Machine-learning estimates, not calculations

| compound | space group | system | theory | remark | result |
|---|---|---|---|---|---|
| monoclinic zirconium dioxide | P21/c | C interstitial defect complexed with a Cr interstitial defect | ML-predicted HSE06 hybrid DFT | - | pair binding energy for neutral defects (positive if bound) 1.99 eV |
| 2H-tungsten disulfide | - | Mg on the W site complexed with Nb on the W site | surrogate HSE06 hybrid DFT | - | pair binding energy for (Mg_W-Nb_W)[2−] from Mg_W[−] + Nb_W[−] (positive if bound) -0.33 eV |
| diamond-cubic carbon | - | Fe hopping between interstitial positions, +2 charge state | estimated r2SCAN meta-GGA | - | migration barrier 2.76 eV |
| sinoite (disilicon dinitride oxide) | - | N-on-O antisite complexed with an O-on-Si antisite | ML-predicted HSE06 hybrid DFT | - | pair binding energy for (N_O-O_Si)[0] from N_O[0] + O_Si[0] (positive if bound) 3.22 eV |
| theta-aluminum oxide | - | Fe on the Al site complexed with Ga on the Al site | ML-predicted HSE06 hybrid DFT | - | pair binding energy for neutral defects (positive if bound) -0.04 eV |
| m-hafnia | - | C on the Hf site complexed with a Co interstitial defect | ML-estimated HSE06 hybrid DFT | - | pair binding energy for (C_Hf-Co_i)[0] from C_Hf[0] + Co_i[0] (positive if bound) 2.24 eV |
| α-SnO | P4/nmm | Na on Sn's site next to Sn on O's site | ML-estimated HSE06 hybrid DFT | shallow levels aren't counted | transition level ε(4+/3+) measured from the VBM 0.38 eV |
| rhombohedral lithium tantalate | - | Sb hopping between interstitial positions, -1 charge state | ML-predicted r2SCAN meta-GGA | - | migration barrier 0.75 eV |
| hexagonal lanthana | P-3m1 | Ag on the La site complexed with the O self-interstitial | ML-predicted HSE06 hybrid DFT | shallow levels aren't counted | transition level ε(2+/+) measured from the VBM 0.81 eV |
| wurtzite zinc oxide | P63mc | Sn on the Zn site complexed with Y on the Zn site | ML-HSE06 hybrid DFT | - | pair binding energy for (Sn_Zn-Y_Zn)[+] from Sn_Zn[+] + Y_Zn[+] + e⁻ (positive if bound) -0.03 eV |
| wurtzite aluminum nitride | P63mc | As on the Al site complexed with As on the N site | ML-HSE06 hybrid DFT | - | pair binding energy for (As_Al-As_N)[2−] from As_Al[2−] + As_N[0] (positive if bound) 1.21 eV |
| zinc-blende ZnSe | - | P hopping between interstitial positions, -1 charge state | ML-predicted r2SCAN meta-GGA | - | migration barrier 0.81 eV |
| ordered Hf0.5Zr0.5O2 | Pc | Ge on the Hf site complexed with Sb on the Zr site, chemically ordered alloy | surrogate HSE06 hybrid DFT | shallow levels aren't counted | transition level ε(+/−) measured down from the CBM 1.68 eV |
| ZB gallium arsenide | - | Cl on the As site complexed with a Li interstitial defect | ML-predicted HSE06 hybrid DFT | shallow levels aren't counted | transition level ε(+/−) measured from the VBM 1.31 eV |
| InP | F-43m | Ru migration by the interstitial mechanism, zinc-blende, charge +1 | ML-estimated HSE06 hybrid DFT | - | migration barrier 0.96 eV |
| wurtzite beryllium oxide | - | diffusion of the W_Be-V_Be complex, -2 charge state | ML-estimated HSE06 hybrid DFT | - | migration barrier 2.52 eV |
| 4H-silicon carbide | P63mc | K on the C site complexed with Mg on the Si site | ML-predicted HSE06 hybrid DFT | - | pair binding energy for (K_C-Mg_Si)[3−] from K_C[−] + Mg_Si[2−] (positive if bound) 0.31 eV |
| quartz (silica) | P3221 | Cd on the Si site complexed with Ge on the Si site | ML-HSE06 hybrid DFT | shallow levels aren't counted | acceptor ionization energy (0/−) 1.86 eV |
| bixbyite In2O3 | Ia-3 | Mo on In's site next to Sr on In's site | estimated HSE06 hybrid DFT | - | pair binding energy for (Mo_In-Sr_In)[2+] from Mo_In[3+] + Sr_In[−] (positive if bound) 1.35 eV |
| zinc-blende SiGe | F-43m | Cd on Ge's site next to Hf on Si's site, an ordered alloy | ML-HSE06 hybrid DFT | - | pair binding energy for (Cd_Ge-Hf_Si)[0] from Cd_Ge[0] + Hf_Si[0] (positive if bound) 0.45 eV |
| tetragonal SrTiO3 | I4/mcm | Fe on Ti's site next to Zr on Sr's site | ML-HSE06 hybrid DFT | - | pair binding energy for (Fe_Ti-Zr_Sr)[+] from Fe_Ti[−] + Zr_Sr[2+] (positive if bound) 0.11 eV |
| ordered zinc-blende In0.5Ga0.5As | - | Sn hopping between interstitial positions, neutral | ML-estimated HSE06 hybrid DFT | - | migration barrier 0.62 eV |
| β-silicon nitride | - | Lu on the Si site complexed with Zr on the Si site | surrogate HSE06 hybrid DFT | shallow levels aren't counted | donor ionization energy (+/0) 5.47 eV |
| Sc2O3 | Ia-3 | Zr migration by the interstitial mechanism, bixbyite, charge +4 | surrogate r2SCAN meta-GGA | - | migration barrier 2.32 eV |